Estimated by a model fitted to DFT

1. AlN (aluminum nitride), As-on-N substitution paired with a C-on-Al substitution: ML-hybrid DFT (HSE06) (remark: shallow levels aren't counted) ε(2-/1-) − E_v 4.92 eV
2. wurtzite beryllium oxide (P63mc), Li-on-Be substitution paired with a Ni interstitial: ML-estimated hybrid DFT (HSE06) association energy for (Li_Be–Ni_i)^{0} from Li_Be^{1-} + Ni_i^{1+} (positive means attraction) 1.06 eV
3. 4H-silicon carbide, Sr-on-Si substitution paired with a vanadium-on-Si substitution: ML-hybrid DFT (HSE06) association energy for neutral pair from neutral constituents (positive means attraction) 1.1 eV
4. ferroelectric orthorhombic hafnium oxide, W-on-Hf substitution paired with a Cr interstitial: ML-hybrid DFT (HSE06) association energy for neutral pair from neutral constituents (positive means attraction) 0.77 eV
5. corundum (alumina), Mg-on-Al substitution paired with a Ta-on-Al substitution: ML-hybrid DFT (HSE06) association energy for Fermi level at the valence band maximum (positive means attraction) 0.04 eV
6. tetragonal zirconia, Si hopping between interstitial positions, doubly positive: ML-estimated hybrid DFT (HSE06) migration barrier 1.81 eV
7. tetragonal HfSiO4 (hafnium silicate) (I41/amd), hafnium divacancy: ML-hybrid DFT (HSE06) association energy for (V_Hf–V_Hf)^{2-} from V_Hf^{2-} + V_Hf^{0} (positive means attraction) 1.71 eV
8. Ge (germanium), C at a substitutional site paired with vanadium at a substitutional site: ML-predicted hybrid DFT (HSE06) (remark: shallow levels aren't counted) ε(1-/1+) − E_v 0.21 eV
9. ceria (CeO2) (Fm-3m), Al on Ce's site next to Ge on Ce's site: ML-hybrid DFT (HSE06) association energy for (Al_Ce–Ge_Ce)^{2+} from Al_Ce^{1+} + Ge_Ce^{1+} (positive means attraction) 0.66 eV
10. monoclinic gallium oxide, N-on-O substitution paired with a W-on-Ga substitution: ML-estimated hybrid DFT (HSE06) (remark: shallow levels aren't counted) ε(2+/4+) − E_v 0.54 eV
11. tetragonal strontium titanate (I4/mcm), Y-on-Sr substitution paired with a Fe interstitial: ML-predicted hybrid DFT (HSE06) (remark: shallow levels aren't counted) ε(3+/4+) − E_v 1.08 eV
12. AlAs (aluminum arsenide), Al monovacancy paired with a Li interstitial: estimated hybrid DFT (HSE06) (remark: shallow levels aren't counted) ε(1-/0) − E_v 0.59 eV
13. hexagonal germanium dioxide, Ca-on-Ge substitution paired with a Ni interstitial: ML-estimated hybrid DFT (HSE06) (remark: shallow levels aren't counted) ε(2-/1-) − E_v 4.56 eV
14. anatase titanium dioxide, Mo hopping between interstitial positions, triply positive: ML-predicted DFT (r2SCAN) migration barrier 1.46 eV
15. zinc-blende boron nitride, Hf-on-B substitution paired with a Ta-on-B substitution: ML-estimated hybrid DFT (HSE06) association energy for (Hf_B–Ta_B)^{2-} from Hf_B^{1-} + Ta_B^{1-} (positive means attraction) 1.86 eV
16. alpha-quartz SiO2 (P3221), Cu on Si's site next to P on Si's site: ML-hybrid DFT (HSE06) association energy for Fermi level in the middle of the gap (positive means attraction) 2.44 eV